ML-r²SCAN gives CoFeBaP2 (#119) an elastic constant (C13) of 48 GPa.